Estimated by a model fitted to DFT

According to ML-r²SCAN+rVV10, hexagonal TaSi2(0001) deposited on monoclinic HfTe3(001) has an ideal work of separation (W_sep) of 1.4 J/m².

According to ML-r²SCAN+rVV10, I-4 Ni3P(110) on R-3m KTbS2(10-14) (remark: this method failed a lab check: work of separation) has an ideal work of separation (W_sep) of 1.1 J/m².

At the ML-r²SCAN+rVV10 level, rhombohedral CuInO2(11-20) deposited on layered LiNbO2(0001) shows an ideal work of separation (W_sep) of 1.2 J/m².

According to ML-r²SCAN+rVV10, Fm-3m LaMg3(100) on I-42d CaGeN2(001) (remark: this method failed a lab check: work of separation) has an ideal work of separation (W_sep) of 2.7 J/m².

At the ML-r²SCAN+rVV10 level, rhombohedral BaSnF6(11-20) deposited on cubic NaCl(110) shows an ideal work of separation (W_sep) of 0.3 J/m².

According to ML-r²SCAN+rVV10, tetragonal CuAl2(211) deposited on hexagonal MgB2(10-11) has an ideal work of separation (W_sep) of 2.3 J/m².

According to ML-r²SCAN+rVV10, Fm-3m VN(100) on P4/mmm CoPt(001) has an ideal work of separation (W_sep) of 3.6 J/m².

At the ML-r²SCAN+rVV10 level, cubic PtSn2(110) deposited on orthorhombic CaCl2(110) (remark: this method failed a lab check: work of separation) shows an ideal work of separation (W_sep) of 0.3 J/m².